Estimates for ideal, clean interfaces

* P63/mmc C(0001) on Fddd RuGa2(010): estimated r²SCAN+rVV10 (remark: this method failed a lab check: work of separation) work of separation 0.35 J/m²